{"compound": "CrSi3 electrode on a-SiO2", "method": "ML-r2SCAN", "remark": "a learned potential made the glass; this method failed a lab check", "effective work function [eV]": 4.32}
{"compound": "largely disordered MnTa electrode on a-Al2O3", "method": "ML-r2SCAN", "remark": "a learned potential made the glass; this method failed a lab check", "effective work function [eV]": 3.91}
{"compound": "W3Ru electrode on a-SiO2", "method": "ML-r2SCAN", "remark": "a learned potential made the glass; this method failed a lab check", "effective work function [eV]": 4.24}
{"compound": "TaMg electrode on a-HfSiO4", "method": "ML-r2SCAN", "remark": "a learned potential made the glass; this method failed a lab check", "effective work function [eV]": 3.71}
{"compound": "crystalline Pt3Ir electrode on a-HfSiO4", "method": "ML-r2SCAN", "remark": "a learned potential made the glass; this method failed a lab check", "effective work function [eV]": 5.65}
{"compound": "crystalline Mo3Nb electrode on a-HfO2, with 7 O/nm² at the interface", "method": "ML-r2SCAN", "remark": "a learned potential made the glass; this method failed a lab check", "effective work function [eV]": 4.31}
{"compound": "crystalline La electrode on a-ZrO2, with 7 O/nm² at the interface", "method": "ML-r2SCAN", "remark": "a learned potential made the glass; this method failed a lab check", "effective work function [eV]": 3.50}
{"compound": "ZrNi electrode on a-Al2O3", "method": "ML-r2SCAN", "remark": "a learned potential made the glass; this method failed a lab check", "effective work function [eV]": 3.74}
{"compound": "Nb3Sr electrode on a-ZrO2, with 7 O/nm² at the interface", "method": "ML-r2SCAN", "remark": "a learned potential made the glass; this method failed a lab check", "effective work function [eV]": 3.51}
{"compound": "crystalline Mo3AlC4 on amorphous ZrO2", "method": "ML-r2SCAN", "remark": "a learned potential made the glass; this method failed a lab check", "effective work function [eV]": 3.92}
{"compound": "YBa electrode on a-Al2O3", "method": "ML-r2SCAN", "remark": "a learned potential made the glass; this method failed a lab check", "effective work function [eV]": 3.27}
{"compound": "largely disordered TlPd electrode on a-HfO2, with 4.5 O/nm² at the interface", "method": "ML-r2SCAN", "remark": "a learned potential made the glass; this method failed a lab check", "effective work function [eV]": 5.58}
{"compound": "crystalline Ta3YN4 electrode on a-HfSiO4", "method": "ML-r2SCAN", "remark": "a learned potential made the glass; this method failed a lab check", "effective work function [eV]": 4.10}
{"compound": "crystalline TiMo on amorphous Al2O3", "method": "ML-r2SCAN", "remark": "a learned potential made the glass; this method failed a lab check", "effective work function [eV]": 4.00}
{"compound": "Ta3Si electrode on a-ZrO2", "method": "ML-r2SCAN", "remark": "a learned potential made the glass; this method failed a lab check", "effective work function [eV]": 3.98}
{"compound": "GaRe electrode on a-HfSiO4", "method": "ML-r2SCAN", "remark": "a learned potential made the glass; this method failed a lab check", "effective work function [eV]": 4.29}
{"compound": "NiSr electrode on a-Al2O3", "method": "ML-r2SCAN", "remark": "a learned potential made the glass; this method failed a lab check", "effective work function [eV]": 3.28}
{"compound": "IrRu electrode on a-HfSiO4", "method": "ML-r2SCAN", "remark": "a learned potential made the glass; this method failed a lab check", "effective work function [eV]": 4.79}
{"compound": "crystalline Nb3ZrN4 electrode on a-ZrO2, with 7 O/nm² at the interface", "method": "ML-r2SCAN", "remark": "a learned potential made the glass; this method failed a lab check", "effective work function [eV]": 4.73}
{"compound": "crystalline Mo3Ni on amorphous ZrO2", "method": "ML-r2SCAN", "remark": "a learned potential made the glass; this method failed a lab check", "effective work function [eV]": 4.01}
{"compound": "crystalline HfWC2 on amorphous ZrO2", "method": "ML-r2SCAN", "remark": "a learned potential made the glass; this method failed a lab check", "effective work function [eV]": 3.90}
{"compound": "Pt3Nb on amorphous HfO2", "method": "ML-r2SCAN", "remark": "a learned potential made the glass; this method failed a lab check", "effective work function [eV]": 4.59}
{"compound": "Ga3Cu electrode on a-HfO2", "method": "ML-r2SCAN", "remark": "a learned potential made the glass; this method failed a lab check", "effective work function [eV]": 3.88}
{"compound": "Ti3Sb electrode on a-HfO2", "method": "ML-r2SCAN", "remark": "a learned potential made the glass; this method failed a lab check", "effective work function [eV]": 3.54}
{"compound": "crystalline TaTiBa2 electrode on a-HfO2", "method": "ML-r2SCAN", "remark": "a learned potential made the glass; this method failed a lab check", "effective work function [eV]": 3.29}
{"compound": "BaPt electrode on a-HfO2, with 7 O/nm² at the interface", "method": "ML-r2SCAN", "remark": "a learned potential made the glass; this method failed a lab check", "effective work function [eV]": 3.96}
{"compound": "Ni3Ta electrode on a-Al2O3", "method": "ML-r2SCAN", "remark": "a learned potential made the glass; this method failed a lab check", "effective work function [eV]": 4.23}
{"compound": "BaTa electrode on a-HfO2", "method": "ML-r2SCAN", "remark": "a learned potential made the glass; this method failed a lab check", "effective work function [eV]": 3.26}
{"compound": "crystalline Zr3AlN4 on amorphous ZrO2 with 2 O/nm² between them", "method": "ML-r2SCAN", "remark": "a learned potential made the glass; this method failed a lab check", "effective work function [eV]": 3.51}
{"compound": "crystalline Bi3AlC4 electrode on a-Al2O3", "method": "ML-r2SCAN", "remark": "a learned potential made the glass; this method failed a lab check", "effective work function [eV]": 3.97}
{"compound": "largely disordered Pt3Zr on amorphous ZrO2 with 7 O/nm² between them", "method": "ML-r2SCAN", "remark": "a learned potential made the glass; this method failed a lab check", "effective work function [eV]": 4.99}
{"compound": "crystalline TiWN2 electrode on a-SiO2", "method": "ML-r2SCAN", "remark": "a learned potential made the glass; this method failed a lab check", "effective work function [eV]": 3.58}